## GaP/Zn0.875Hg0.125Se interface, pseudomorphic on In0.1875Ga0.8125P(001)
ML-HSE06 with spin–orbit coupling results
remark: this method failed a lab check
hole barrier from the first layer into the second: 0.15 eV

## Ge0.5625Si0.4375/Ge0.75Si0.25 interface, pseudomorphic on Ge0.9375Sn0.0625(110)
ML-HSE06 with spin–orbit coupling results
remark: this method failed a lab check
hole barrier from the first layer into the second: -0.11 eV

## Zn0.6875Hg0.3125S/AlAs interface, pseudomorphic on GaSb(001)
ML-HSE06 with spin–orbit coupling results
remark: this method failed a lab check
hole barrier from the first layer into the second: -0.49 eV

## Ga0.125Al0.875As/Ge0.59375Si0.40625 interface, pseudomorphic on Si0.5Ge0.5(001)
ML-HSE06 with spin–orbit coupling results
remark: this method failed a lab check
hole barrier from the first layer into the second: -0.68 eV

## MgS/Si interface, pseudomorphic on GaAs(001)
ML-HSE06 with spin–orbit coupling results
remark: this method failed a lab check
hole barrier from the first layer into the second: -2.19 eV

## Ga0.3125Al0.6875P/Ga0.3125In0.6875P interface, pseudomorphic on InP(001)
ML-HSE06 with spin–orbit coupling results
remark: this method failed a lab check
hole barrier from the first layer into the second: -0.07 eV

## GaSb0.3125As0.6875/AlSb interface, pseudomorphic on GaAs(001)
ML-HSE06 with spin–orbit coupling results
remark: this method failed a lab check
hole barrier from the first layer into the second: -0.22 eV

## In0.9375Ga0.0625As/In0.1875Al0.8125As0.8125Sb0.1875 on InP(001)
ML-HSE06 with spin–orbit coupling results
remark: this method failed a lab check
hole barrier from the first layer into the second: 0.29 eV